Estimated by a model fitted to DFT

crystal & theory & remark & result \\
\hline
Fm$\bar{3}$m LuS(100) grown on P6$_3$/mmc Ti$_2$AlC(0001) & ML-predicted r²SCAN+rVV10 & - & work of interfacial separation 2.47 J m-2 \\
I4$_1$/amd LuVO$_4$(110) grown on R$\bar{3}$ CaSnF$_6$(01$\bar{1}$2) & ML-predicted r²SCAN+rVV10 & - & work of interfacial separation 0.79 J m-2 \\
P$\bar{6}$m2 MoP(0001) grown on Fm$\bar{3}$m CeO$_2$(110) & ML-predicted r²SCAN+rVV10 & this method failed a lab check: work of separation & work of interfacial separation 2.39 J m-2 \\
P4/mmm CoPt(100) grown on I4/mcm W$_2$B(211) & ML-predicted r²SCAN+rVV10 & - & work of interfacial separation 5.41 J m-2 \\
P2$_1$/m Ta$_2$Se$_3$(10$\bar{1}$) grown on P4/mbm Mo$_3$B$_2$(201) & ML-predicted r²SCAN+rVV10 & - & work of interfacial separation 1.4 J m-2 \\
Pm$\bar{3}$m ScPd$_3$(100) grown on R$\bar{3}$m CaCN$_2$(01$\bar{1}$2) & ML-predicted r²SCAN+rVV10 & this method failed a lab check: work of separation & work of interfacial separation 1.02 J m-2 \\
Pm-3m ZrIr3(100) on Pnma PtGe(001) & ML-predicted r²SCAN+rVV10 & - & work of interfacial separation 4.07 J m-2 \\
Pnma Ru$_2$Si(100) grown on Pmna PdP$_2$O$_6$(210) & ML-predicted r²SCAN+rVV10 & this method failed a lab check: work of separation & work of interfacial separation 2.19 J m-2 \\
Au(111)/YB$_2$(10$\bar{1}$1) & ML-predicted r²SCAN+rVV10 & this method has passed no lab check, and failed one on pairs that react & work of separation (WoS) 2.62 J m-2 \\
P6$_3$/mmc Zr(0001) grown on F$\bar{4}$3m InP(110) & ML-predicted r²SCAN+rVV10 & this method failed a lab check: work of separation & work of interfacial separation 2.85 J m-2 \\
I4/mcm CuAl$_2$(110) grown on P6$_3$/mmc Ho(10$\bar{1}$1) & ML-predicted r²SCAN+rVV10 & - & work of interfacial separation 2.84 J m-2 \\
P63/mmc MnTe(0001) on R-3m UO2F2(0001) & ML-predicted r²SCAN+rVV10 & - & work of interfacial separation 0.35 J m-2 \\
Fd$\bar{3}$m LiZn(100) grown on Imma BaAg$_2$(121) & ML-predicted r²SCAN+rVV10 & - & work of interfacial separation 1.31 J m-2 \\
C2/m TaSb$_2$(10$\bar{1}$) grown on Fm$\bar{3}$m HfO$_2$(111) & ML-predicted r²SCAN+rVV10 & this method failed a lab check: work of separation & work of interfacial separation 0.34 J m-2 \\
I4/mmm NbPd$_3$(101) grown on P6/mmm NbB$_2$(11$\bar{2}$0) & ML-predicted r²SCAN+rVV10 & - & work of interfacial separation 4.35 J m-2 \\
Pnma LaGaO$_3$(001) grown on Pnma Sb$_2$S$_3$(100) & ML-predicted r²SCAN+rVV10 & - & work of interfacial separation 0.42 J m-2 \\
R$\bar{3}$m HgIn(10$\bar{1}$4) grown on C2/m Gd$_3$BiO$_3$(001) & ML-predicted r²SCAN+rVV10 & this method failed a lab check: work of separation & work of interfacial separation 0.91 J m-2 \\
I4/mmm Sr$_2$ZnN$_2$(001) grown on R$\bar{3}$m NaHF$_2$(11$\bar{2}$0) & ML-predicted r²SCAN+rVV10 & - & work of interfacial separation 0.51 J m-2 \\
I4/mmm TiAl$_3$(001) grown on Fd$\bar{3}$m ZnGa$_2$O$_4$(100) & ML-predicted r²SCAN+rVV10 & this method failed a lab check: work of separation & work of interfacial separation 2.95 J m-2 \\
Fm$\bar{3}$m Pd(100) grown on P4$_2$/mnm TaO$_2$(110) & ML-predicted r²SCAN+rVV10 & - & work of interfacial separation 2.1 J m-2 \\
C2/m Ni3Sn4(20-1) on I41/amd ScVO4(100) & ML-predicted r²SCAN+rVV10 & this method failed a lab check: work of separation & work of interfacial separation 0.46 J m-2 \\
Im-3m W(111) on P4/mmm MnIr(110) & ML-predicted r²SCAN+rVV10 & - & work of interfacial separation 5.02 J m-2 \\
P6/mmm YSi$_2$(11$\bar{2}$0) grown on Fm$\bar{3}$m NiSi$_2$(111) & ML-predicted r²SCAN+rVV10 & - & work of interfacial separation 1.5 J m-2 \\
P2$_1$/c Bi$_2$O$_3$(10$\bar{1}$) grown on P2$_1$/c ZnAs$_2$(100) & ML-predicted r²SCAN+rVV10 & - & work of interfacial separation 0.59 J m-2 \\